# Properties predicted by machine learning (not first-principles results)

formula & theory & remark & result \\
\hline
β-(Al$_{0.75}$In$_{0.25}$)$_2$O$_3$/β-(Al$_{0.75}$Ga$_{0.25}$)$_2$O$_3$ heterojunction (substrate: β-Al$_{0.25}$Ga$_{1.75}$O$_3$($\bar{2}$01)) & an ML model of a dielectric-dependent hybrid with spin–orbit coupling & this method failed a lab check & VBM of β-Al$_{1.5}$In$_{0.5}$O$_3$ relative to β-Al$_{1.5}$Ga$_{0.5}$O$_3$ 0.36 eV \\
β-(Al$_{0.375}$Ga$_{0.625}$)$_2$O$_3$/β-(Al$_{0.625}$Ga$_{0.375}$)$_2$O$_3$ heterojunction (substrate: β-Al$_{0.25}$In$_{0.25}$Ga$_{1.5}$O$_3$(010)) & an ML model of a dielectric-dependent hybrid with spin–orbit coupling & this method failed a lab check & VBM of β-Al$_{0.75}$Ga$_{1.25}$O$_3$ relative to β-Al$_{1.25}$Ga$_{0.75}$O$_3$ 0.10 eV \\
β-Al$_{0.5}$In$_{0.25}$Ga$_{1.25}$O$_3$/β-(Al$_{0.75}$In$_{0.25}$)$_2$O$_3$ heterojunction (substrate: β-Al$_{0.5}$In$_{0.5}$GaO$_3$(010)) & an ML model of a dielectric-dependent hybrid with spin–orbit coupling & this method failed a lab check & VBM of β-Al$_{0.5}$In$_{0.25}$Ga$_{1.25}$O$_3$ relative to β-Al$_{1.5}$In$_{0.5}$O$_3$ 0.36 eV \\
PbHf$_{0.5}$Sn$_{0.5}$O$_3$/PbSnO$_3$ heterojunction (substrate: BaTiO$_3$(001)) & an ML model of a dielectric-dependent hybrid with spin–orbit coupling & this method failed a lab check & VBM of PbHf$_{0.5}$Sn$_{0.5}$O$_3$ relative to PbSnO$_3$ 0.14 eV \\